Q: What does ML-r²SCAN+rVV10 give for a GaSb(100)/Ba₂ZnN₂(110) stack (remark: this method failed a lab check)?
A: The interfacial work of separation is 1.08 J/m^2.